Learned estimates of DFT results for known or invented materials.

Calculations on Ca on B's site in Ca3B2N4 (R-3m) with ML-hybrid DFT (HSE06) (remark: further charges may be stable) yield a transition level above valence band (0/-1) of 1.45 eV.
Calculations on VNi2Ga on F-terminated diamond(111) with ML-r²SCAN with HSE06 band edges (remark: this method failed a lab check) yield an electron barrier of 0.71 eV.
Calculations on the (010) surface plane of monoclinic gallium niobate (GaNbO4) (P2/c) with ML-DFT (r2SCAN) yield an ionization potential of 7.60 eV.
With an ML model of the study of adsorption in HSE06+D4 (starting from r²SCAN+rVV10's structures), we obtain for the (0001) surface of TiTe2 (P-3m1) an adsorption energy of S by HSE06+D4 of 0.79 eV.